Sr4Ag3Ga in No. 25 | ML-r2SCAN | Young's modulus E: 33.9 GPa
YGeRhSe3O2 in P63mc | ML-BEEF-vdW | ρ_calc: 5.96 g cm⁻³